Q: What does ML-r2SCAN give for PtSi3 on amorphous HfO2 with 4.5 O/nm² between them (remark: a learned potential made the glass; this method failed a lab check)?
A: The effective work function is 3.89 eV.

Q: What does ML-r2SCAN give for the Be3Ti/amorphous SiO2 interface (remark: a learned potential made the glass; this method failed a lab check)?
A: The effective work function is 3.85 eV.

Task: estimate the ML-r2SCAN result for the crystalline MoTiC2/amorphous Al2O3 interface, with 4.5 O/nm² at the interface (remark: a learned potential made the glass; this method failed a lab check).
Answer: effective work function 4.24 eV

Q: What does ML-r2SCAN give for the Ir3Pt/amorphous Al2O3 interface (remark: a learned potential made the glass; this method failed a lab check)?
A: The effective work function is 5.16 eV.

Task: estimate the ML-r2SCAN result for the La3Sb/amorphous Al2O3 interface (remark: a learned potential made the glass; this method failed a lab check).
Answer: effective work function 3.35 eV

Task: estimate the ML-r2SCAN result for the Re3Pt/amorphous HfO2 interface (remark: a learned potential made the glass; this method failed a lab check).
Answer: effective work function 4.35 eV

Q: What does ML-r2SCAN give for crystalline Re3Mg on amorphous Al2O3 (remark: a learned potential made the glass; this method failed a lab check)?
A: The effective work function is 3.97 eV.

Task: estimate the ML-r2SCAN result for the largely disordered BaZr/amorphous HfO2 interface, with 4.5 O/nm² at the interface (remark: a learned potential made the glass; this method failed a lab check).
Answer: effective work function 3.24 eV